Estimates for ideal, clean interfaces

formula; theory; remark; result
bcc Cr(100) on a B1 MgO(100) substrate; surrogate r2SCAN+rVV10; this method failed a lab check: work of separation; work of separation (WoS) 2.2 J m-2
tetragonal TlInTe2(211) on a cubic PbSe(100) substrate; surrogate r2SCAN+rVV10; -; work of separation (WoS) 0.4 J m-2
Cmcm SrSn(111) on F-43m GaP(110); surrogate r2SCAN+rVV10; this method failed a lab check: work of separation; work of separation (WoS) 1.1 J m-2
Ce(111)/Nb2O5(110) interface; surrogate r2SCAN+rVV10; this method failed a lab check: a work of adhesion's change between two substrates; interfacial cleavage energy 2.7 J m-2
Au(111) on YSi(111) (CrB structure); surrogate r2SCAN+rVV10; this method has passed no lab check, and failed one on pairs that react; interfacial cleavage energy 2.2 J m-2
L12 Ni3Si(111) on a B1 CdO(100) substrate; surrogate r2SCAN+rVV10; this method failed a lab check: work of separation; work of separation (WoS) 1.6 J m-2
hexagonal Na3As(10-10) on a rhombohedral Ga2O3(0001) substrate; surrogate r2SCAN+rVV10; -; work of separation (WoS) 2 J m-2
pyrite CuS2(110) on a face-centered cubic Pd(110) substrate; surrogate r2SCAN+rVV10; -; work of separation (WoS) 2.8 J m-2